Surrogate-model predictions (not simulated directly):

## InTa₂Se₄ (space group #25)
ML-r²SCAN+rVV10 results
cohesive energy: 5.13 eV/atom